Machine-learning estimates, not calculations

compound	space group	system	method	remark	result
bixbyite Y2O3	-	C occupying one Y site directly beside Ag occupying one Y site	surrogate HSE06	shallow levels aren't counted	transition level above valence band (+3/+2) 0.32 eV
α-quartz SiO2	-	silicon replacing an oxygen atom paired with a nitrogen atom at an interstitial site	ML-estimated HSE06	shallow levels aren't counted	-1/-3 level, VBM-referenced 6.8 eV
C	Fd-3m	nearest-neighbour pair of an extra F atom between lattice sites and S on the C sublattice	ML-predicted HSE06	shallow levels aren't counted	ε(0/-1) − E_V 4.56 eV
tetragonal SrTiO3	I4/mcm	extra, interstitial Fe atom beside substitutional Zn on the Sr sublattice	ML-predicted HSE06	shallow levels aren't counted	+1/0 charge-state transition energy above the VBM 3.18 eV
zircon-type HfSiO4	-	Zn on the Si sublattice adjacent to Si occupying one Hf site	ML-HSE06	shallow levels aren't counted	(-2/-3) level measured from the valence band maximum 5.98 eV
monoclinic HfO2	-	Si substituting for Hf paired with Si on the O site	ML-estimated HSE06	shallow levels aren't counted	(0/-2) level measured from the valence band maximum 3.58 eV
α-Al2O3	-	nearest-neighbor pair of an extra, interstitial Co atom and Fe at an Al site	surrogate HSE06	shallow levels aren't counted	location of ε(0/-1) above the valence band edge 6.63 eV
wurtzite ZnO	-	Zr occupying one Zn site with the Sn_Zn substitutional defect as its nearest neighbour	ML-HSE06	shallow levels aren't counted	energy of the +3/+2 transition above the valence band top 1.64 eV
zircon, ZrSiO4	-	substitutional lithium on the zirconium sublattice paired with yttrium substituting for silicon	ML-predicted HSE06	shallow levels aren't counted	0/-1 thermodynamic level (from VBM) 0.99 eV
ZB GaAs	-	nearest-neighbour configuration of Si substituting for As and an interstitial Cr atom	ML-estimated HSE06	shallow levels aren't counted	transition level above valence band (+1/0) 0.52 eV
3C-SiC	-	Be atom occupying a C site next to Zn substituting for Si	estimated HSE06	shallow levels aren't counted	thermodynamic charge transition level (0/-1) from the valence band 0.93 eV
wurtzite AlN	P63mc	Ga at a site normally held by Al next to an extra Be atom between lattice sites	ML-predicted HSE06	shallow levels aren't counted	transition level above valence band (+2/0) 3.79 eV
β-Ga2O3	-	Na occupying one Ga site paired with Ca substituting for Ga at nearest-neighbour distance	ML-predicted HSE06	shallow levels aren't counted	-1/-2 level relative to the VBM 1.83 eV
2H-MoS2	P63/mmc	B on Mo's site next to interstitial vanadium (V, which isn't a vacancy)	surrogate DFT-HSE06	shallow levels aren't counted	(0/-1) charge transition level above the VBM 0.8 eV
wurtzite GaN	P63mc	interstitial Cr atom and the In-on-Ga substitution on neighbouring sites	ML-predicted HSE06	shallow levels aren't counted	thermodynamic +2/+1 level above the valence band 1.66 eV
2H-WS2	-	complex of calcium in place of one tungsten atom and a zinc atom occupying a tungsten site	ML-HSE06	shallow levels aren't counted	E(-1/-2) − E_VBM 0.77 eV